Correction: the ML-estimated lattice thermal conductivity of Cu11SF11 (P21, no. 4) is 0.70 W/(m K).